{"formula": "amorphous SiO₂/HfO₂ with a mixed-oxide dipole layer (50% Rb, 50% Zr)", "xc": "ML-r2SCAN", "remark": "a learned potential made the glass; this method failed a lab check; the HfO2 is largely crystalline", "Vth change [V]": -1.154}
{"formula": "amorphous boron-tellurium (17 at.% B and 83 at.% Te)", "xc": "ML-r2SCAN", "remark": "a learned potential made the glass", "static relative permittivity ε_r": 26.7}
{"formula": "NiGe on InAlP2(001)", "xc": "ML-r2SCAN", "interfacial energy [J/m^2]": 1.00}
{"formula": "Y₄PdIr₅", "sg": "C2/m", "xc": "ML-r2SCAN", "shear modulus of elasticity [GPa]": 55}
{"formula": "ZnSe0.4375Te0.5625/In0.5Al0.5As0.6875P0.3125 on In0.25Ga0.75As(001)", "xc": "ML-HSE06 + SOC", "remark": "this method failed a lab check", "valence band offset of ZnSe₀.₄₃₇₅Te₀.₅₆₂₅ with respect to In₀.₅Al₀.₅As₀.₆₈₇₅P₀.₃₁₂₅ [eV]": 0.17}
{"formula": "Ir (111) bonded to β-gallia-structured Ga₂O₃ (010)", "xc": "ML-r²SCAN+rVV10", "remark": "this method failed a lab check", "ideal work of separation [J/m^2]": 2.09}
{"formula": "Mn₂Se", "sg": "P6₃/mmc", "xc": "ML-r²SCAN+rVV10", "shear modulus of elasticity [GPa]": 26.3}
{"formula": "TaC (100) covered by NbSb₂ (201̄)", "xc": "ML-r²SCAN+rVV10", "remark": "this method failed a lab check", "ideal work of separation [J/m^2]": 1.23}
{"formula": "V₂RhPt (1 1 2) surface", "sg": "P4/mmm", "xc": "ML-r2SCAN", "E_surf [J/m^2]": 2.54}
{"formula": "Zr₂Cd₂NiWO₁₀", "sg": "R3̄m", "xc": "ML-HSE06, on the structure from r²SCAN+U+rVV10", "ε_∞": 4.84}
{"formula": "PdBi₂/1L GaTe", "xc": "ML-r²SCAN+rVV10", "work per unit area to rigidly separate the interface [J/m^2]": 0.27}
{"formula": "ErSi on top of ZnO (0001)", "xc": "ML-r2SCAN", "interfacial energy [J/m^2]": -5.08}
{"formula": "Ge(TeO₃)₂", "sg": "P2₁/c", "case": "N_O defect", "xc": "ML-HSE06", "remark": "further charges may be stable", "trap level E_t − E_v (+/0) [eV]": 1.28}
{"formula": "AlSiNi₅Ge₃", "sg": "P4/mmm", "xc": "ML-r2SCAN", "ω_p [eV]": 5.51}
{"formula": "Y3Al13CuPt2", "sg": "P-62m", "xc": "ML-r2SCAN", "resistivity ρ at 300 K [μΩ-cm]": 23.1}
{"formula": "Gd2CuO4", "sg": "Cmce", "xc": "ML-LDA", "ΔH_f [eV atom⁻¹]": -2.85}
{"formula": "MgZnTe₂", "sg": "Pna2₁", "xc": "ML-r2SCAN", "estimated band-gap energy [eV]": 2.48}
{"formula": "CuNiSi", "sg": "Pnma", "case": "(013) surface", "xc": "ML-r2SCAN", "F adsorption energy (r2SCAN) [eV]": -1.02}
{"formula": "Zr", "sg": "P6₃/mmc", "case": "Ni at infinite dilution", "xc": "ML-r2SCAN", "dissolution energy from the elemental solute [eV]": 0.60}
{"formula": "In0.125Ga0.875As/In0.25Al0.75As on In0.3125Ga0.6875As(001)", "xc": "ML-HSE06 + SOC", "remark": "this method failed a lab check", "conduction band offset of In₀.₂₅Al₀.₇₅As with respect to In₀.₁₂₅Ga₀.₈₇₅As [eV]": 0.61}
{"formula": "GaAs/GaP interface on a (001) Al₀.₉₃₇₅Ga₀.₀₆₂₅P substrate", "xc": "ML-HSE06 + SOC", "remark": "this method failed a lab check", "conduction band offset of GaP with respect to GaAs [eV]": 0.02}
{"formula": "Sb", "sg": "P6₃/mmc", "case": "Nb at infinite dilution", "xc": "ML-r²SCAN+rVV10", "dissolution energy from the elemental solute [eV]": 1.56}
{"formula": "Ta₁₆Al₈Si₇SnGe₄ (1 0 1̄) surface", "sg": "P2/c", "xc": "ML-RPBE", "RPBE adsorption energy of CH₃ [eV]": 0.20}
{"formula": "LaFe₂GaSn", "sg": "P6₃/mmc", "xc": "ML-r2SCAN", "estimated band-gap energy [eV]": 0.00}